These calculated values have been blurred a little, so none is exact

When Cl on S's site next to Ta on Mo's site in bulk 2H-MoS2 is calculated with approximate HSE06, the binding energy (positive if they attract) (Cl_S(0) + Ta_Mo(-1) → Cl_S–Ta_Mo(-1)) is 0.1 eV. We ran approximate HSE06 on the 1NN complex of C on the O sublattice with the Li interstitial in monoclinic HfO2 (remark: the host may rearrange around C_O–Li_i(+7); C_O–Li_i(+7) may not be converged; the host may rearrange around C_O(+6); C_O(+6) may not be converged) and found that its binding energy of the complex formed via C_O(+6) + Li_i(+1) → C_O–Li_i(+7) is -0.97 eV. We ran approximate HSE06 on a complex of Ca on the Ga site and substitutional N on the O sublattice in β-Ga2O3 (C2/m) and found that its binding energy of the pair in charge state -2 is -0.79 eV. When a complex of the F-on-O substitution and Sc on the Ti sublattice at nearest-neighbour separation in tetragonal SrTiO3 (I4/mcm) is calculated with approximate HSE06 (remark: sensitive to the host's soft mode; the perfect host can distort, which the reference lacks), the binding energy at E_F = the host's own trapped hole's level is -0.13 eV. We ran approximate HSE06 on the V_As defect and Ga substituting for As side by side in cubic GaAs (remark: Ga_As–v_As can rearrange into a lower defect; v_As can rearrange into a lower defect) and found that its binding energy (positive if they attract) (Ga_As(+1) + v_As(+1) → Ga_As–v_As(+2)) is 0.84 eV. When substitutional Sr on the Hf site as a nearest neighbour of substitutional N on the O site in HfZrO4 (Pc) (an ordered alloy) is calculated with approximate HSE06, the binding energy of the 0 complex is 1.55 eV. We ran approximate HSE06 on the N_Se-N_Se pair in zinc-blende ZnSe and found that its binding energy associated with N_Se(-1) + N_Se(-1) + 5 h⁺ → N_Se–N_Se(+3) is 3.59 eV. When one Sn atom in place of a host In atom directly beside one Ga atom in place of a host Zn atom in InGaZnO4 (P2/m) (an ordered alloy) is calculated with approximate HSE06, the energy gain upon Ga_Zn(+1) + Sn_In(+1) → Ga_Zn–Sn_In(+2) is -0.24 eV. We ran approximate HSE06 on the B_Ga-Li_i complex in α-GaN and found that its fixed-charge binding energy for B_Ga(0) + Li_i(+1) → B_Ga–Li_i(+1) is -0.09 eV. We ran approximate HSE06 on the Ga_Ge-N_Ge complex in diamond-cubic Ge (Fd-3m) and found that its defect-pair binding energy for Ga_Ge(-1) + N_Ge(+1) → Ga_Ge–N_Ge(0) is 1.02 eV. When the Mg_Al-Si_Al pair in α-Al2O3 is calculated with approximate HSE06 (remark: some electrons of Mg_Al–Si_Al(-4) may be the host's own; some electrons of Si_Al(-3) may be the host's own), the binding energy for Mg_Al(-1) + Si_Al(-3) → Mg_Al–Si_Al(-4) is -0.54 eV. We ran approximate HSE06 on substitutional Sb on the Si site paired with a single P atom replacing Ge at nearest-neighbour distance in zinc-blende SiGe (F-43m) (an ordered alloy) and found that its E_B (neutral) is 0.42 eV. We ran approximate HSE06 on substitutional B on the C sublattice paired with interstitial F in 4H-SiC (P63mc) and found that its binding energy (positive if they attract) (B_C(-1) + F_i(+1) → B_C–F_i(0)) is 1.84 eV. When a complex of a vacancy left by a missing O atom and interstitial H at nearest-neighbour separation in Cu2O (Pn-3m) is calculated with approximate HSE06 (remark: the atom fills the vacancy), the Fermi-level-dependent binding energy at mid-gap is 0.77 eV. We ran approximate HSE06 on the first-neighbour pair formed by a single F atom replacing O and Mg substituting for Si in low quartz (SiO2) and found that its defect-pair binding energy for F_O(+1) + Mg_Si(-2) → F_O–Mg_Si(-1) is 4.74 eV. We ran approximate HSE06 on the W_In-Zr_In complex in bixbyite In2O3 and found that its binding energy (positive if they attract) (between neutral defects) is -0.55 eV. When a vacancy on the Ga sublattice paired with the Be_Ga substitutional defect at nearest-neighbour distance in In0.5Ga0.5As, with In and Ga in alternate (001) planes (the real alloy is mostly random) is calculated with approximate HSE06 (remark: Be_Ga–v_Ga(0) can rearrange into a lower defect; the host may rearrange around Be_Ga–v_Ga(0); Be_Ga–v_Ga can rearrange into a lower defect; v_Ga can rearrange into a lower defect), the binding energy (positive if they attract) (Be_Ga(-1) + v_Ga(-1) + 2 h⁺ → Be_Ga–v_Ga(0)) is 0.21 eV. We ran approximate HSE06 on the Cd_In substitutional defect with P substituting for In as its nearest neighbour in ZB InP and found that its fixed-charge binding energy (q = 0) is 0.11 eV. We ran approximate HSE06 on Au on Si's site next to interstitial H in diamond cubic Si (Fd-3m) and found that its charge-conserving binding energy for Au_Si(0) + H_i(+1) → Au_Si–H_i(+1) is 0.9 eV. We ran approximate HSE06 on a nearest-neighbor pair of interstitial H and Ge substituting for Al in w-AlN and found that its binding energy (positive if they attract) (Ge_Al(-1) + H_i(-1) → Ge_Al–H_i(-2)) is -0.07 eV. When the O vacancy as a nearest neighbour of N occupying one O site in tetragonal SnO is calculated with approximate HSE06, the fixed-charge binding energy for N_O(-1) + v_O(+2) → N_O–v_O(+1) is 0.61 eV. When beryllium in place of one gallium atom paired with a V_Sb vacancy in zinc-blende GaSb is calculated with approximate HSE06 (remark: v_Sb can rearrange into a lower defect), the fixed-charge binding energy for Be_Ga(-1) + v_Sb(+1) + 2 h⁺ → Be_Ga–v_Sb(+2) is 0.26 eV. We ran approximate HSE06 on the Si monovacancy immediately neighbouring substitutional F on the O site in HfSiO4 (I41/amd) (remark: the host may rearrange around F_O–v_Si(0); F_O–v_Si can rearrange into a lower defect; v_Si(0) can rearrange into a lower defect; v_Si can rearrange into a lower defect) and found that its binding energy with pair and constituents neutral is 7.11 eV. When the V_Ge-H_i pair in quartz-type GeO2 is calculated with approximate HSE06 (remark: v_Ge–H_i can rearrange into a lower defect; v_Ge can rearrange into a lower defect), the pair binding energy for a Fermi level at mid-gap is 2.22 eV. When a La_Ca substitution paired with a fluorine atom at an interstitial site in cubic CaF2 is calculated with approximate HSE06, the neutral binding energy is 7.5 eV. When the first-neighbour pair formed by Al at a site normally held by Mg and Al on the Mg sublattice in periclase (MgO) is calculated with approximate HSE06, the fixed-charge binding energy for Al_Mg(+1) + Al_Mg(+1) → Al_Mg–Al_Mg(+2) is -0.33 eV. We ran approximate HSE06 on C on B's site next to S on N's site in cubic BN (remark: C_B–S_N can rearrange into a lower defect) and found that its association energy for C_B(+1) + S_N(+1) → C_B–S_N(+2) is -0.41 eV. When La on Zr's site next to interstitial H in zircon, ZrSiO4 is calculated with approximate HSE06, the binding energy (positive if they attract) (between neutral defects) is 6.11 eV. When a F_i interstitial beside Hf at a Zr site in monoclinic ZrO2 is calculated with approximate HSE06 (remark: Hf_Zr–F_i(+1) can rearrange into a lower defect; Hf_Zr–F_i can rearrange into a lower defect; F_i(+1) can rearrange into a lower defect; F_i can rearrange into a lower defect), the binding energy of the complex formed via Hf_Zr(0) + F_i(+1) → Hf_Zr–F_i(+1) is 0.16 eV. We ran approximate HSE06 on a complex of Sb on the Sn site and Zn replacing a Sn atom in rutile SnO2 (P42/mnm) and found that its binding energy (positive if they attract) (Sb_Sn(+1) + Zn_Sn(-2) → Sb_Sn–Zn_Sn(-1)) is 1.25 eV.